A fitted model's guesses for real and hypothetical materials:

ML-HSE06 + spin-orbit coupling predicts that the junction between InxAl1−xAs (x = 0.125) and InP grown on AlAs0.6875Sb0.3125(001) (remark: this method failed a lab check) has a conduction band offset Ec(InP) − Ec(In0.125Al0.875As) of -0.43 eV. ML-HSE06 + spin-orbit coupling predicts that the junction between AlAs and InAs1−xPx (x = 0.6875) grown on InAs(001) (remark: this method failed a lab check) has a conduction band offset Ec(InAs0.3125P0.6875) − Ec(AlAs) of -0.49 eV. ML-HSE06 + spin-orbit coupling predicts that the junction between In0.5Al0.0625Ga0.4375As and CdSe grown on GaAs(001) (remark: this method failed a lab check) has a conduction band offset Ec(CdSe) − Ec(In0.5Al0.0625Ga0.4375As) of -0.29 eV. ML-HSE06 + spin-orbit coupling predicts that the junction between GaAs and Si0.5Ge0.4375Sn0.0625 grown on Si(001) (remark: this method failed a lab check) has a conduction band offset Ec(Si0.5Ge0.4375Sn0.0625) − Ec(GaAs) of -0.24 eV. ML-HSE06 + spin-orbit coupling gives the junction between AlxGa1−xAs (x = 0.5) and AlAs1−xPx (x = 0.0625) grown on AlAs0.625P0.375(001) (remark: this method failed a lab check) a conduction band offset Ec(AlAs0.9375P0.0625) − Ec(Al0.5Ga0.5As) of -0.31 eV. ML-HSE06 + spin-orbit coupling gives the junction between Al0.5625Ga0.4375As0.625P0.0625Sb0.3125 and Hg0.125Mg0.875S0.125Se0.875 grown on Hg0.4375Cd0.5625S(110) (remark: this method failed a lab check) a conduction band offset Ec(Hg0.125Mg0.875S0.125Se0.875) − Ec(Al0.5625Ga0.4375As0.625P0.0625Sb0.3125) of -0.35 eV. ML-HSE06 + spin-orbit coupling gives the junction between In0.75Al0.25As0.25P0.75 and AlAs1−xSbx (x = 0.1875) grown on GaSb(001) (remark: this method failed a lab check) a conduction band offset Ec(AlAs0.8125Sb0.1875) − Ec(In0.75Al0.25As0.25P0.75) of 0.22 eV. ML-HSE06 + spin-orbit coupling gives the junction between Si1−xGex (x = 0.875) and ZnxMg1−xS (x = 0.125) grown on Ge(001) (remark: this method failed a lab check) a conduction band offset Ec(Zn0.125Mg0.875S) − Ec(Si0.125Ge0.875) of 0.35 eV. ML-HSE06 + spin-orbit coupling gives the junction between InxGa1−xAs (x = 0.4375) and AlSb grown on In0.25Al0.75Sb(001) (remark: this method failed a lab check) a conduction band offset Ec(AlSb) − Ec(In0.4375Ga0.5625As) of 1.42 eV. ML-HSE06 + spin-orbit coupling predicts that the junction between GaAs and HgS grown on InP(001) (remark: this method failed a lab check) has a conduction band offset Ec(HgS) − Ec(GaAs) of -0.86 eV. ML-HSE06 + spin-orbit coupling predicts that the junction between InAs and InxGa1−xAs (x = 0.8125) grown on InAs0.6875P0.3125(110) (remark: this method failed a lab check) has a conduction band offset Ec(In0.8125Ga0.1875As) − Ec(InAs) of -0.03 eV. ML-HSE06 + spin-orbit coupling predicts that the junction between AlxGa1−xSb (x = 0.5625) and InxAl1−xP (x = 0.5625) grown on InAs(001) (remark: this method failed a lab check) has a conduction band offset Ec(In0.5625Al0.4375P) − Ec(Al0.5625Ga0.4375Sb) of -0.54 eV. ML-HSE06 + spin-orbit coupling predicts that the junction between Si1−xGex (x = 0.96875) and Si1−xSnx (x = 0.0625) grown on Si0.25Ge0.75(001) (remark: this method failed a lab check) has a conduction band offset Ec(Si0.9375Sn0.0625) − Ec(Si0.03125Ge0.96875) of -0.61 eV. ML-HSE06 + spin-orbit coupling gives the junction between ZnTe and ZnSe grown on GaAs(001) (remark: this method failed a lab check) a conduction band offset Ec(ZnSe) − Ec(ZnTe) of -0.57 eV. ML-HSE06 + spin-orbit coupling predicts that GaP/In0.4375Al0.1875Ga0.375P on GaAs(001) (remark: this method failed a lab check) has a conduction band offset Ec(In0.4375Al0.1875Ga0.375P) − Ec(GaP) of 0.26 eV. ML-HSE06 + spin-orbit coupling gives In0.375Al0.0625Ga0.5625P/Sn on GaAs0.8125P0.1875(001) (remark: this method failed a lab check) a conduction band offset Ec(Sn) − Ec(In0.375Al0.0625Ga0.5625P) of -0.38 eV. ML-HSE06 + spin-orbit coupling predicts that the junction between CdxMg1−xS (x = 0.1875) and AlP grown on Al0.9375Ga0.0625As0.3125P0.6875(001) (remark: this method failed a lab check) has a conduction band offset Ec(AlP) − Ec(Cd0.1875Mg0.8125S) of -0.29 eV. ML-HSE06 + spin-orbit coupling gives the junction between GaAs1−xPx (x = 0.25) and Al0.9375Ga0.0625As0.875Sb0.125 grown on GaAs(001) (remark: this method failed a lab check) a conduction band offset Ec(Al0.9375Ga0.0625As0.875Sb0.125) − Ec(GaAs0.75P0.25) of -0.07 eV. ML-HSE06 + spin-orbit coupling gives the junction between AlxGa1−xSb (x = 0.875) and InxAl1−xSb (x = 0.375) grown on GaSb(110) (remark: this method failed a lab check) a conduction band offset Ec(In0.375Al0.625Sb) − Ec(Al0.875Ga0.125Sb) of -0.07 eV. ML-HSE06 + spin-orbit coupling gives the junction between InxAl1−xP (x = 0.375) and ZnxMg1−xS (x = 0.375) grown on GaAs(001) (remark: this method failed a lab check) a conduction band offset Ec(Zn0.375Mg0.625S) − Ec(In0.375Al0.625P) of 0.26 eV. ML-HSE06 + spin-orbit coupling predicts that In0.8125Al0.1875As0.625P0.375/Hg0.5Zn0.25Cd0.25S0.1875Se0.8125 on InP(001) (remark: this method failed a lab check) has a conduction band offset Ec(Hg0.5Zn0.25Cd0.25S0.1875Se0.8125) − Ec(In0.8125Al0.1875As0.625P0.375) of -0.69 eV. ML-HSE06 + spin-orbit coupling predicts that the junction between AlSb and InxAl1−xAs (x = 0.25) grown on InP(001) (remark: this method failed a lab check) has a conduction band offset Ec(In0.25Al0.75As) − Ec(AlSb) of -0.09 eV. ML-HSE06 + spin-orbit coupling predicts that the junction between Hg0.375Zn0.625S0.3125Te0.6875 and In0.375Ga0.625As0.4375Sb0.5625 grown on GaSb(110) (remark: this method failed a lab check) has a conduction band offset Ec(In0.375Ga0.625As0.4375Sb0.5625) − Ec(Hg0.375Zn0.625S0.3125Te0.6875) of -0.07 eV. ML-HSE06 + spin-orbit coupling predicts that the junction between GaSb and In0.375Ga0.625As0.5Sb0.5 grown on CdSe(001) (remark: this method failed a lab check) has a conduction band offset Ec(In0.375Ga0.625As0.5Sb0.5) − Ec(GaSb) of -0.52 eV. ML-HSE06 + spin-orbit coupling predicts that the junction between In0.3125Ga0.6875As0.3125Sb0.6875 and AlSb grown on InP(001) (remark: this method failed a lab check) has a conduction band offset Ec(AlSb) − Ec(In0.3125Ga0.6875As0.3125Sb0.6875) of 0.37 eV. ML-HSE06 + spin-orbit coupling gives the junction between InxGa1−xAs (x = 0.375) and InxAl1−xP (x = 0.5625) grown on GaAs(001) (remark: this method failed a lab check) a conduction band offset Ec(In0.5625Al0.4375P) − Ec(In0.375Ga0.625As) of 0.54 eV. ML-HSE06 + spin-orbit coupling predicts that the junction between CdxMg1−xSe (x = 0.0625) and Zn0.1875Mg0.8125S0.3125Se0.6875 grown on Cd0.875Mg0.125S(001) (remark: this method failed a lab check) has a conduction band offset Ec(Zn0.1875Mg0.8125S0.3125Se0.6875) − Ec(Cd0.0625Mg0.9375Se) of 0.00 eV. ML-HSE06 + spin-orbit coupling gives the junction between InxGa1−xAs (x = 0.8125) and InAs grown on InP(001) (remark: this method failed a lab check) a conduction band offset Ec(InAs) − Ec(In0.8125Ga0.1875As) of -0.04 eV. ML-HSE06 + spin-orbit coupling gives ZnTe/InAs0.875Sb0.125 on GaSb(001) (remark: this method failed a lab check) a conduction band offset Ec(InAs0.875Sb0.125) − Ec(ZnTe) of -1.55 eV. ML-HSE06 + spin-orbit coupling predicts that In0.75Al0.25As0.5625P0.4375/In0.3125Ga0.6875P0.125Sb0.875 on InP(001) (remark: this method failed a lab check) has a conduction band offset Ec(In0.3125Ga0.6875P0.125Sb0.875) − Ec(In0.75Al0.25As0.5625P0.4375) of 0.28 eV. ML-HSE06 + spin-orbit coupling gives the junction between Al0.125Ga0.875As0.5P0.5 and GaAs1−xPx (x = 0.125) grown on GaAs(001) (remark: this method failed a lab check) a conduction band offset Ec(GaAs0.875P0.125) − Ec(Al0.125Ga0.875As0.5P0.5) of -0.19 eV. ML-HSE06 + spin-orbit coupling predicts that Hg0.375Cd0.625S0.3125Se0.6875/InP on GaSb(001) (remark: this method failed a lab check) has a conduction band offset Ec(InP) − Ec(Hg0.375Cd0.625S0.3125Se0.6875) of 0.52 eV.